Provenance: each value below was estimated by a machine-learned model emulating the named method, and none was calculated or measured. Some random noise has been added.

In the case of the Cu/Si(111) interface with one Fe atom in an interstitial position (remark: an idealized interface), the best-site segregation energy from ML-predicted DFT-r2SCAN is about -2.13 eV.
The ML-predicted DFT-HSE06 value of the pairing energy for neutral pair from neutral constituents (positive = bound) for a vacancy of Si next to Zn on Ge's site in zinc-blende SiGe (F-43m, an ordered alloy) is about 1.4 eV.
Our ML-predicted DFT-HSE06 estimate of the neutral-pair binding energy for the nearest-neighbour pair of one Pt atom adsorbed on the sheet and S on the Se sublattice in 1L-MoSe<sub>2</sub> is 0.6 eV.
The incremental binding energy (separate cluster and interstitial minus the combined complex, all neutral) that ML-predicted DFT-HSE06 assigns to a single Ag interstitial trapped by a vacancy decorated with one Mg on adjacent substitutional sites in diamond cubic Si (Fd-3m) is 3.6 eV.
For the Ir(111)-on-SrO(110) interface carrying 8.0 atoms/nm² of Mg (remark: this method failed a lab check: a work of adhesion's change between two substrates), the ML-predicted r2SCAN+rVV10 relaxed separation work (lower of the values for leaving the impurity on the film or on the substrate) is 1.80 J/m².
Modelling Ba on Hf's site next to C on O's site in monoclinic HfO2 (P21/c) with ML-predicted DFT-HSE06, one finds that the binding energy of the complex (neutral pair from neutral constituents, positive = bound) is about 2.6 eV.
The ML-predicted DFT-r2SCAN functional places the segregation energy (energy change on moving the dopant from inside the semiconductor to its most stable interface site) for the N_Si substitutional defect at the junction of ScIr (relaxed from COD 1537629) and Si(111) (remark: an idealized interface) at about -2.73 eV.
Entry for a monovacancy with four P substituted in its first shell in elemental silicon (Si) after capturing a single Hf interstitial: ML-predicted DFT-HSE06 attachment energy (one extra neutral interstitial joining a neutral cluster, positive if bound) = 2.25 eV.
For Zn(i)–N(O) in rhombohedral perovskite lanthanum aluminum oxide, we find the ML-predicted DFT-HSE06 binding energy (positive if they attract) (between neutral defects) to be 4.0 eV.
The neutral-state binding energy that ML-predicted DFT-HSE06 assigns to the first-neighbour pair formed by C at a site normally held by W and an adsorbed O atom in 1L-WSe<sub>2</sub> is about 1.1 eV.
For Al on Ge's site next to interstitial C in zinc-blende SiGe (F-43m, an ordered alloy), ML-predicted DFT-HSE06 gives the binding energy for neutral defects (energy cost of separating the pair) as 1.2 eV.
According to ML-predicted DFT-r2SCAN, the interface segregation energy for a single Mo interstitial sitting between the amorphous Al<sub>0.5</sub>Ca<sub>0.5</sub>O<sub>0.91</sub>N<sub>0.23</sub> film and the Si<sub>3</sub>Ge(001) surface (remark: an idealized interface; a learned potential made the glass) equals about -0.5 eV.
The ML-predicted DFT-HSE06 prediction for the binding energy of the complex (isolated defects minus complex) for neutral defects of a pair made of N incorporated on the O sublattice and Al in an interstitial position in monoclinic gallium sesquioxide is about 3.7 eV.
Going by ML-predicted DFT-HSE06, the interstitial trapping energy for diamond cubic Si (Fd-3m) containing one Mo atom in an interstitial position attached to the vacancy-centred C4V cluster (remark: all defects neutral) should be 2.4 eV.
